A fitted model's guesses (not simulated directly).

When Al(111) on SiO2(0001) (quartz structure) is calculated with ML-r²SCAN+rVV10 (remark: this method failed a lab check), the Young's contact angle is 142 deg.
When Bi(0001) on ZnF2(110) (rutile structure) is calculated with ML-r²SCAN+rVV10 (remark: this method failed a lab check), the Young's contact angle is 85 deg.
We ran ML-r²SCAN+rVV10 on B-ended CuAl2-type Ta2B(001) covered by Ce(001) (remark: this method failed a lab check) and found that its Young's contact angle is 0 deg.
When valentinite-type Sb2O3(100) covered by Pt(111) is calculated with ML-r²SCAN+rVV10 (remark: this method failed a lab check), the Young's contact angle is 124 deg.
When FeSi-type RhSi(001) covered by Ru(0001) is calculated with ML-r²SCAN+rVV10 (remark: this method failed a lab check), the Young's contact angle is 75 deg.
When K-ended cubic perovskite-type KMgF3(001) covered by TiN(001) is calculated with ML-r²SCAN+rVV10 (remark: this method failed a lab check), the Young's contact angle is 144 deg.
When wolframite-type MgWO4(010) covered by Ca(001) is calculated with ML-r²SCAN+rVV10 (remark: this method failed a lab check), the Young's contact angle is 9 deg.
When valentinite-type Sb2O3(100) covered by In(101) is calculated with ML-r²SCAN+rVV10 (remark: this method failed a lab check), the Young's contact angle is 119 deg.
We ran ML-r²SCAN+rVV10 on SnO2-ended cubic perovskite-type BaSnO3(001) covered by Rh(111) (remark: this method failed a lab check) and found that its Young's contact angle is 104 deg.
When Si-ended X1 oxyorthosilicate-type La2SiO5(010) covered by Bi(0001) is calculated with ML-r²SCAN+rVV10 (remark: this method failed a lab check), the Young's contact angle is 85 deg.
When Pd(111) on TiO2(110) (rutile structure) is calculated with ML-r²SCAN+rVV10 (remark: this method failed a lab check), the Young's contact angle is 114 deg.
When Ti-ended 211 MAX-type Ti2SnC(0001) covered by Co(0001) is calculated with ML-r²SCAN+rVV10 (remark: this method failed a lab check), the Young's contact angle is 23 deg.
We ran ML-r²SCAN+rVV10 on Si-ended FeSi-type CoSi(111) covered by Ru(0001) (remark: this method failed a lab check) and found that its Young's contact angle is 71 deg.
When Fe(110) on TiSi2(001) (C54 structure) is calculated with ML-r²SCAN+rVV10 (remark: this method failed a lab check), the Young's contact angle is 59 deg.
When MnP-type PtSi(111) covered by Cu3Au(111) is calculated with ML-r²SCAN+rVV10 (remark: this method failed a lab check), the Young's contact angle is 52 deg.
We ran ML-r²SCAN+rVV10 on Ni(001) on MoSi2(001) (molybdenum disilicide structure) (remark: this method failed a lab check) and found that its Young's contact angle is 51 deg.
When Ag(001) on TiC(110) (rock salt structure) is calculated with ML-r²SCAN+rVV10 (remark: this method failed a lab check), the Young's contact angle is 32 deg.
When monoclinic tungsten trioxide-type WO3(010) covered by Re(0001) is calculated with ML-r²SCAN+rVV10 (remark: this method failed a lab check), the Young's contact angle is 131 deg.
When β-YF3-type YF3(111) covered by Pt(111) is calculated with ML-r²SCAN+rVV10 (remark: this method failed a lab check), the Young's contact angle is 136 deg.
We ran ML-r²SCAN+rVV10 on CrB-type VB(101) covered by Ir(001) (remark: this method failed a lab check) and found that its Young's contact angle is 54 deg.
When Mo(110) on YVO4(100) (zircon structure) is calculated with ML-r²SCAN+rVV10 (remark: this method failed a lab check), the Young's contact angle is 125 deg.
We ran ML-r²SCAN+rVV10 on Al-ended 211 MAX-type V2AlC(0001) covered by Mo(110) (remark: this method failed a lab check) and found that its Young's contact angle is 70 deg.
When X2 oxyorthosilicate-type Y2SiO5(−111) covered by Ta(110) is calculated with ML-r²SCAN+rVV10 (remark: this method failed a lab check), the Young's contact angle is 116 deg.
When MoN-ended δ-MoN-type MoN(11−20) covered by RuAl(110) is calculated with ML-r²SCAN+rVV10 (remark: this method failed a lab check), the Young's contact angle is 64 deg.